Properties predicted by machine learning (not simulated directly)

We ran ML-r2SCAN+U on strontium titanium oxide (Sr$_{10}$Ti$_{5}$O$_{36}$) (space group Ia-3d) and found that its elastic shear modulus is 33.8 GPa.
When Mg migration by the interstitial mechanism in MgZn2Ga (space group Cmcm) (path: the easiest) is calculated with ML-r2SCAN on a learned potential's paths, the E$_{m}$ is 0.21 eV.
When Be$_{3}$TaBO$_{7}$ (space group R3m) (300 K) is calculated with ML-r2SCAN, the κ$_{L}$ (isotopically pure) is 30.6 W/m-K.
We ran ML-r2SCAN+rVV10 with HSE06 band edges on a Li monovacancy in lithium mercury aluminum telluride (LiHg$_{2}$AlTe$_{4}$) (space group I-42m) (remark: further charges may be stable) and found that its (0/1-) level relative to the valence band maximum is 0.07 eV.
We ran ML-r2SCAN on aluminum gallium iron germanide (Al$_{5}$Ga$_{9}$Fe$_{2}$Ge$_{10}$) (space group C2/m) and found that its predicted E$_{gap}$ is 0.00 eV.
When the cubic GaAs(100)/tetragonal ZnGa$_{2}$S$_{4}$(100) interface is calculated with ML-r2SCAN+rVV10 (remark: this method failed a lab check), the work per unit area to separate the interface into two free surfaces is 1.90 J/m².
When CoCu$_{2}$Ni$_{5}$Ge$_{2}$Rh$_{2}$ (space group P4/nmm) is calculated with ML-r2SCAN, the elastic shear modulus is 80 GPa.
When In0.0625Ga0.9375P/In0.5625Ga0.4375As on In0.8125Al0.1875P(001) is calculated with ML-HSE06+SOC (remark: this method failed a lab check), the band offset CBM(In$_{0.5625}$Ga$_{0.4375}$As) − CBM(In$_{0.0625}$Ga$_{0.9375}$P) is -0.44 eV.
When barium zirconium oxide (Ba$_{3}$ZrO$_{5}$) (space group P-4) is calculated with ML-r2SCAN+rVV10, the effective mass (holes) is 3.7 m0.
When non-crystalline Si-La-Y-O-N (cation ratio Si:La:Y = 46:46:8, N/(N+O) = 0.4) is calculated with ML-HSE06 (remark: a learned potential made the glass), the predicted E$_{g}$ including tail states is 3.93 eV.
When WSSe monolayer (Se side down)/HfSiS is calculated with ML-r2SCAN+rVV10, the rigid work of separation is 0.30 J/m².
When Ga$_{5}$Sb$_{3}$Te$_{3}$(112) surface (space group Cm) is calculated with ML-r2SCAN+rVV10, the ionization energy is 5.02 eV.